Within ML-r2SCAN with HSE06 band edges, O-terminated diamond (100) with a Ta3Sn overlayer (remark: this method failed a lab check) is found to have an electron barrier of 3.05 eV.

Within ML-r2SCAN+rVV10 with HSE06 band edges, Fd-3m La2Zr2O7(110) on Immm CsS(011) is found to have a valence offset (film less substrate) of -2.07 eV.

Within ML-HSE06 hybrid DFT, ScPS4 (space group P-1) is found to have an electronic permittivity of 5.06.

BaCo2(PO4)2 (space group R-3) was studied in ML-r2SCAN meta-GGA, where its shear modulus equals 46.1 GPa.

Within ML-r2SCAN meta-GGA, a-Al2O3 covered by crystalline Hf3IrC4 (remark: a learned potential made the glass) is found to have a unrelaxed work of separation of 1.55 J/m².

weberite Na2CuInF7 was studied in ML-r2SCAN+U (remark: without LO-TO splitting), where its highest zone-center phonon equals 562 cm-1.

Within ML-HSE06+SOC, In0.8125Ga0.1875As0.5625P0.4375/GaAs0.5P0.5, pseudomorphic on InP(001) (remark: this method failed a lab check) is found to have a hole barrier from the first layer into the second of -0.20 eV.

the orthorhombic Ti8SnO(5 0 1) surface (space group C2221, #20) was studied in ML-r2SCAN meta-GGA, where its surface energy equals 1.93 J/m2.

tetragonal TiTa3Mn2 (space group P4/mmm, #123) was studied in ML-r2SCAN meta-GGA, where its plasma frequency equals 4.53 eV.

PdPt2Cu9 (space group P4/mmm) was studied in ML-r2SCAN meta-GGA, where its resistivity at 300 K equals 3.36 μΩ cm.

TaHg2W2Cl6 (space group P-1) was studied in ML-r2SCAN meta-GGA, where its hole mass equals 1.25 m_e.

Within ML-r2SCAN meta-GGA, Ru solute in Al at 700 K is found to have a free energy of segregation to grain boundaries of -0.48 eV.

Within ML-HSE06 hybrid DFT, the monoclinic BiMgVO5(0 1 0) surface (space group P21/c, #14) (from the bulk band edges) is found to have an ionization potential of 8.57 eV.

Within ML-r2SCAN+rVV10 with HSE06 band edges, a nickel (111) contact to monolayer arsenene (remark: this method failed a lab check) is found to have an electron barrier of 0.86 eV.

the trigonal Zr3Be4Si2(01-11) surface (space group P-3m1, #164) was studied in ML-r2SCAN meta-GGA, where its work function equals 3.93 eV.

tetragonal Ag7CuCd4Si4S16 (space group I-4, #82) was studied in ML-r2SCANh, where its predicted band gap equals 2.03 eV.